Estimates for ideal, clean interfaces

With ML-estimated r²SCAN+rVV10, we obtain for Fm-3m Co(100) on Fm-3m MgSe(100) (remark: this method failed a lab check: work of separation) a work of separation of 1.28 J/m².
Calculations on SrSn(010)/Pr2O2S(0001) with ML-estimated r²SCAN+rVV10 (remark: this method failed a lab check: work of separation) yield a work of separation of 0.61 J/m².
With ML-estimated r²SCAN+rVV10, we obtain for Fm-3m LaSe(100) on R3c Ag3AsS3(11-20) (remark: this method failed a lab check: work of separation) a work of separation of 1.3 J/m².
Calculations on Pt2Si(100)/Ti2O(0001) with ML-estimated r²SCAN+rVV10 yield a work of separation of 4.79 J/m².
Calculations on P63/mmc Tm(10-11) on Fm-3m TaC(100) with ML-estimated r²SCAN+rVV10 yield a work of separation of 2.98 J/m².
With ML-estimated r²SCAN+rVV10, we obtain for Pd(110)/InP(110) (remark: this method failed a lab check: work of separation) a work of separation of 3 J/m².
Calculations on SrZnO2(001)/ThO2(111) with ML-estimated r²SCAN+rVV10 yield a work of separation of 1.5 J/m².
Calculations on Be2C(111)/Mg2Ge(110) with ML-estimated r²SCAN+rVV10 yield a work of separation of 0.53 J/m².
Calculations on Cu(111)/Th2N2Te(103) with ML-estimated r²SCAN+rVV10 (remark: this method failed a lab check: work of separation) yield a work of separation of 1.58 J/m².
With ML-estimated r²SCAN+rVV10, we obtain for Zr5Ge3(10-10)/RuAl(100) a work of separation of 5.34 J/m².
Calculations on Cu2ZnGeS4(110)/BaF2(110) with ML-estimated r²SCAN+rVV10 yield a work of separation of 0.49 J/m².
Calculations on YNi2(111)/PdCu3(111) with ML-estimated r²SCAN+rVV10 yield a work of separation of 3.37 J/m².